{"compound": "Mn2Cr4GaSi3", "space_group": "#8", "method": "ML-DFT-PBEsol", "electrical resistivity at 300 K [micro-ohm cm]": 100}
{"compound": "Te3As2", "space_group": "#166", "method": "ML-DFT (r2SCAN)", "electrical resistivity at 300 K [micro-ohm cm]": 61}
{"compound": "PdZn", "space_group": "#123", "method": "ML-DFT-PBEsol", "electrical resistivity at 300 K [micro-ohm cm]": 3.31}
{"compound": "ScPdSi", "space_group": "#189", "method": "ML-DFT (r2SCAN)", "electrical resistivity at 300 K [micro-ohm cm]": 54}
{"compound": "La3Ni7PdPt14", "space_group": "#12", "method": "ML-DFT (r2SCAN)", "electrical resistivity at 300 K [micro-ohm cm]": 36.9}
{"compound": "PrCd", "space_group": "#123", "method": "ML-DFT-PBEsol", "electrical resistivity at 300 K [micro-ohm cm]": 45.0}
{"compound": "La4YIn5", "space_group": "#123", "method": "ML-DFT-PBEsol", "electrical resistivity at 300 K [micro-ohm cm]": 52}
{"compound": "TaAl2CuAu2", "space_group": "#36", "method": "ML-DFT (r2SCAN)", "electrical resistivity at 300 K [micro-ohm cm]": 32.4}
{"compound": "Re4OsC", "space_group": "#164", "method": "ML-DFT-PBEsol", "electrical resistivity at 300 K [micro-ohm cm]": 13.0}
{"compound": "Hf6Zr2TcB2N7", "space_group": "#8", "method": "ML-DFT-PBEsol", "electrical resistivity at 300 K [micro-ohm cm]": 28.7}
{"compound": "AuMn4Al", "space_group": "#216", "method": "ML-DFT (r2SCAN)", "electrical resistivity at 300 K [micro-ohm cm]": 83}
{"compound": "Sc3ZnC5", "space_group": "R32", "method": "ML-DFT (r2SCAN)", "electrical resistivity at 300 K [micro-ohm cm]": 57}
{"compound": "Y3Al2ZnSi3", "space_group": "Amm2", "method": "ML-DFT-PBEsol", "electrical resistivity at 300 K [micro-ohm cm]": 34.3}
{"compound": "Sr5Pb3F", "space_group": "#140", "method": "ML-DFT (r2SCAN)", "electrical resistivity at 300 K [micro-ohm cm]": 136}
{"compound": "PtWSe2", "space_group": "C2/m", "method": "ML-DFT (r2SCAN)", "electrical resistivity at 300 K [micro-ohm cm]": 68}
{"compound": "GdTl3", "space_group": "#221", "method": "ML-PBEsol + spin-orbit coupling", "electrical resistivity at 300 K [micro-ohm cm]": 23.0}